# Estimates from a network trained on simulations for known or invented materials (not calculations)

crystal	symmetry	theory	highest plasma frequency ω_p in any direction [eV]
rhombohedral YRh3	R-3m	ML-DFT (r2SCAN)	3.9
orthorhombic La4Gd2Sc2Fe6Ir	Pmmm	ML-DFT (r2SCAN)	2.5
orthorhombic La2Sc2Ga8Ni5Pt5	Pmmm	ML-DFT (r2SCAN)	4.8
monoclinic LaAu2Ga3	C2/m	ML-DFT (r2SCAN)	5.0